ML-r2SCAN+rVV10 predicts that zirconium dibromide [R3m] has a direction-averaged phonon thermal conductivity of the isotopically pure crystal at 300 K from the Boltzmann transport equation with r2SCAN of 16.1 W/m-K.
ML-r2SCAN+rVV10 gives Rb3VS4 [Pnma] (at 300 K) a lattice thermal conductivity κ_pure of isotopically pure material of 0.38 W/m-K.
ML-r2SCAN+rVV10 gives Tl2Sn2TeS4 [C2/c] (temperature: 300) a direction-averaged phonon thermal conductivity of the isotopically pure crystal at 300 K from the Boltzmann transport equation with r2SCAN of 0.51 W/m-K.
ML-r2SCAN+U gives FeGeF7 [P42/mmc] (at 300 K) a lattice thermal conductivity κ_pure of isotopically pure material of 3.7 W/m-K.
ML-r²SCAN predicts that calcium indate [Fd-3m] (temperature: 300) has a direction-averaged phonon thermal conductivity of the isotopically pure crystal at 300 K from the Boltzmann transport equation with r2SCAN of 15.3 W/m-K.
ML-r2SCAN+rVV10 gives AgSiTe2 [P21/c] (at 300 K) a lattice thermal conductivity κ_pure of isotopically pure material of 0.62 W/m-K.
ML-r²SCAN predicts that RbMg3GeBi [P4/nmm] (temperature: 300) has a direction-averaged phonon thermal conductivity of the isotopically pure crystal at 300 K from the Boltzmann transport equation with r2SCAN of 2.73 W/m-K.
ML-r²SCAN gives Cd2Si2SbP3 [C2] a direction-averaged phonon thermal conductivity of the isotopically pure crystal at 300 K from the Boltzmann transport equation with r2SCAN of 8.5 W/m-K.
ML-r²SCAN predicts that Ba4PtO6 [I41md] (at 300 K) has a lattice thermal conductivity κ_pure of isotopically pure material of 2.13 W/m-K.
ML-r²SCAN predicts that LiZn2AlO4 [I-42m] (at 300 K) has a lattice thermal conductivity κ_pure of isotopically pure material of 24.3 W/m-K.
ML-r²SCAN gives Ra5Ga3B3O14 [P-1] (temperature: 300) a direction-averaged phonon thermal conductivity of the isotopically pure crystal at 300 K from the Boltzmann transport equation with r2SCAN of 1.21 W/m-K.
ML-r²SCAN gives SnMoO2S2 [P3m1] (temperature: 300) a direction-averaged phonon thermal conductivity of the isotopically pure crystal at 300 K from the Boltzmann transport equation with r2SCAN of 57 W/m-K.
ML-r2SCAN+rVV10 gives Ba3Se2Te [Pnc2] (at 300 K) a lattice thermal conductivity κ_pure of isotopically pure material of 3.3 W/m-K.
ML-r2SCAN+rVV10 gives Sc2Be3C3 [P63/mcm] (temperature: 300) a direction-averaged phonon thermal conductivity of the isotopically pure crystal at 300 K from the Boltzmann transport equation with r2SCAN of 23.5 W/m-K.
ML-r2SCAN+rVV10 predicts that β-BaZn2P2 has a direction-averaged phonon thermal conductivity of the isotopically pure crystal at 300 K from the Boltzmann transport equation with r2SCAN of 3.5 W/m-K.
ML-r²SCAN predicts that Cs2Hg2MgSiSb4 [C222] (temperature: 300) has a direction-averaged phonon thermal conductivity of the isotopically pure crystal at 300 K from the Boltzmann transport equation with r2SCAN of 0.41 W/m-K.
ML-r²SCAN predicts that MgRuF6 [P-1] (at 300 K) has a lattice thermal conductivity κ_pure of isotopically pure material of 6.4 W/m-K.
ML-r²SCAN gives CaAl9HfO15(BO3) [P63/m] a direction-averaged phonon thermal conductivity of the isotopically pure crystal at 300 K from the Boltzmann transport equation with r2SCAN of 6.4 W/m-K.
ML-r²SCAN gives RaAl2O4 [P21/m] a direction-averaged phonon thermal conductivity of the isotopically pure crystal at 300 K from the Boltzmann transport equation with r2SCAN of 9.0 W/m-K.
ML-r²SCAN predicts that CeSi7O16 [Immm] has a direction-averaged phonon thermal conductivity of the isotopically pure crystal at 300 K from the Boltzmann transport equation with r2SCAN of 14.5 W/m-K.
ML-r2SCAN+rVV10 gives Y3BiSe6 [P21/m] (temperature: 300) a direction-averaged phonon thermal conductivity of the isotopically pure crystal at 300 K from the Boltzmann transport equation with r2SCAN of 1.03 W/m-K.
ML-r²SCAN predicts that Be2GeSiP4 [I-4] has a direction-averaged phonon thermal conductivity of the isotopically pure crystal at 300 K from the Boltzmann transport equation with r2SCAN of 81 W/m-K.
ML-r²SCAN gives sodium iron arsenide [P4/nmm] (at 300 K) a lattice thermal conductivity κ_pure of isotopically pure material of 5.2 W/m-K.
ML-r2SCAN+rVV10 gives ordered Mg0.5Cd0.5Te [R32] (temperature: 300) a direction-averaged phonon thermal conductivity of the isotopically pure crystal at 300 K from the Boltzmann transport equation with r2SCAN of 1.02 W/m-K.